formula	symmetry	case	functional	remark	result
a-WCaBaOxNy (W:Ca:Ba = 56:30:14, O:N = 93:7)	-	-	ML-r2SCAN	a learned potential made the glass	static dielectric constant 11
SrLi2SiSe4	I-42m, tetragonal	-	ML-r2SCAN	-	electron effective mass 0.4 electron masses
Cu3Te2O6F2 homobilayer	-	-	ML-r2SCAN+rVV10	this method failed a lab check	work of separation 0.46 J/m²
Ag3LiRb4Br2F18	R3m, rhombohedral	-	ML-r2SCAN	-	electron effective mass 4 electron masses
Bi4Sn3Ag4Ba2N3	P4mm, tetragonal	-	ML-r2SCAN+rVV10	-	bulk modulus 60 GPa
Ba2CaBN3	P4/mmm	La on Ba's site	ML-r2SCAN with HSE06 band edges	further charges may be stable	transition level above valence band (+1/0) 1.6 eV
ZrLaRbO4	P-421m, tetragonal	O monovacancy	ML-HSE06	further charges may be stable	transition level above valence band (0/-1) 4.9 eV
amorphous Sb21Se79	-	-	ML-r2SCAN+rVV10	a learned potential made the glass	formation energy 0.0 eV/atom
amorphous ZrO2 with a PbAl metal gate	-	-	ML-r2SCAN	a learned potential made the glass	unrelaxed work of separation 1.3 J/m²
Cr2V6Hf5Si3B8	Cmcm, orthorhombic	-	ML-r2SCAN	-	phonon-limited resistivity at 300 K 43 μΩ cm
β-Al1.5Ga0.5O3/β-Al0.75Ga1.25O3 on β-Al0.5In0.25Ga1.25O3(−201)	-	-	an ML model of a dielectric-dependent hybrid+SOC	this method failed a lab check	hole barrier from the first layer into the second -0.3 eV
RuO2(110)/single-layer MoSi2N4	-	-	ML-r2SCAN+rVV10	-	unrelaxed work of separation 0.4 J/m²
Be2ZnS3	P3m1, trigonal	-	ML-G0W0 with spin-orbit coupling	-	predicted band gap 4.4 eV
FePoCl(101)	Pnma, orthorhombic	-	ML-r2SCAN+D4	-	ionization energy 5.4 eV
Pt	Fm-3m, cubic	single chromium impurity atom	ML-r2SCAN	-	heat of solution from its element -1.5 eV
a-SiO2/a-HfO2 heterostructure with a ternary oxide interlayer of 75 cation% B and 25 cation% Ga	-	-	ML-r2SCAN	a learned potential made the glass; this method failed a lab check; the HfO2 is largely crystalline	threshold shift -0.07 V
SnInSiN	P3, trigonal	-	ML-r2SCAN+rVV10	-	formation energy -0.2 eV per atom
Ca(111) on LaGaO3(100) (orthorhombic perovskite type)	-	-	ML-r2SCAN+rVV10 with HSE06 band edges	-	electron barrier 1.3 eV
Na2IrO3	C2/m	-	ML-r2SCAN	-	hole mass 5 m_e
AgGa2Na5F12	R3, rhombohedral	-	ML-r2SCAN	without LO-TO splitting	highest zone-center phonon 541 cm⁻¹
Ti2GaN(0001) on top of Ag2BaSnS4(001)	-	-	ML-r2SCAN+rVV10	this method failed a lab check	work of separation 3.0 J/m²
VTi2Si	Ama2, orthorhombic	-	ML-r2SCAN	-	shear modulus 73 GPa
Cu3Pt2(100)	I4/mmm, tetragonal	-	ML-r2SCAN	-	surface energy 1.9 J/m²
amorphous Al2O3 with a Zr3Ga metal gate	-	-	ML-r2SCAN	a learned potential made the glass	unrelaxed work of separation 2.7 J/m²